Note: every value here is a machine-learned estimate of the named method's result; none was calculated or measured. Some random noise has been added.

The predicted complex binding energy (neutral defects, positive means attraction) for the (Se(O) + Se(O)) complex in anatase (titanium dioxide), using estimated HSE06, is 0.39 eV.
The association energy (energy cost of separating the pair) for neutral defects that estimated HSE06 assigns to the molybdenum-sodium pair (Mo(Cd)–Naᵢ) in zinc-blende CdTe is about 0.8 eV.
In the estimated HSE06 description of the Agᵢ–V(Hf) pair in hafnon (hafnium(IV) silicate), the Eb (neutral defects, positive if bound) is about 10.6 eV.
Turning to Ta on B's site next to Zn on B's site in cubic BAs (F-43m), the estimated HSE06 complex binding energy for neutral defects (> 0 is attractive) amounts to 1.7 eV.
Estimated HSE06 | the (Si_{O}–C_{Ge}) defect complex in quartz-type GeO2 | association energy (positive if bound) for neutral pair from neutral constituents | about 2.3 eV
Using estimated HSE06, we find that the binding energy (positive if they attract) (between neutral defects) for a complex of tellurium incorporated on the arsenic sublattice and a ruthenium interstitial in zinc-blende AlAs (#216) is about 0.5 eV.
When the Zr_i–Fe_Sn center in tetragonal SnO is treated with estimated HSE06, the pair binding energy for neutral pair from neutral constituents (positive = bound) is about 1.49 eV.
The estimated HSE06 value of the binding energy (positive if they attract) (between neutral defects) for a Cu dopant on a Si site paired with a Te dopant on a C site in 4H-carborundum is 4.88 eV.
Applied to interstitial N next to interstitial Zr in 4H-SiC (P63mc), estimated HSE06 gives the binding energy (positive if they attract) (between neutral defects) as about 3.77 eV.
The value we adopt for the estimated HSE06 E_bind (neutral defects, positive if bound) of a Cl-on-S substitution complexed with a W self-interstitial (Cl_S–W_i) in 2H-WS2 is -0.1 eV.
Going by estimated HSE06, the binding energy (neutral defects, isolated defects minus complex) for a complex of the tantalum interstitial and tungsten at the gallium position in gallium antimonide should be 1.9 eV.
For the pair binding energy (neutral defects, isolated defects minus complex) of a Na–N defect pair (Na_Zr–N_O) in monoclinic zirconium(IV) oxide, estimated HSE06 yields 1.1 eV.
For a defect pair of a boron-on-tin substitution and a chromium-on-tin substitution in tetragonal tin monoxide, the estimated HSE06 binding energy (positive if they attract) (between neutral defects) is about -0.77 eV.
